These calculated values have been blurred a little, so none is exact

Calculations on interstitial Fe carrying total charge +1 in GaAs (zinc-blende, unpaired electrons: 3) with approximate r2SCAN (remark: The search reached its limit of time before it had tried every likely hop, so a lower path is likelier than usual) yield a migration barrier (in all three dimensions) of 0.24 eV.

With approximate HSE06, we obtain for vacancy-mediated N diffusion in SnO (P4/nmm) (tetragonal, on O's site, paired with a vacancy of O, charge -1) (remark: In r2SCAN, at the highest saddle, a mostly filled level lies 0.15 eV above the host's conduction edge, so with that method's gap the defect may not hold this charge there) a migration barrier (within the (0 0 1) plane) of 2.03 eV.

With approximate r2SCAN, we obtain for mobile interstitial Ge in the +2 charge state in ZnSe (zinc-blende) an activation energy for migration (in all three dimensions) of 1.13 eV.

Calculations on the W interstitial, q = +2 in HfO2 (polar orthorhombic) with approximate r2SCAN yield a hopping barrier for long-range diffusion (along [1 0 0]) of 2.67 eV.